Estimates, from a fitted model

# ML-estimated band gap [eV]; ML-estimated polycrystalline bulk modulus [GPa]
Ge0.7Mn0.3F2 is 4.9, 25.5
BaSn0.7Al0.3O3 is 3.7, 159
V0.75Ti0.25S3 is 1.0, 23.7
K3Gd(AsO4)2 is 5.1, 51
Na2MgNiO4 is 1.6, 116
Rb0.95Na0.05MnP is 1.1, 28.7
Rb3Ta2AsO11 is 4.1, 56
hexagonal ErCO3F (P-62m, hexagonal) is 7.0, 116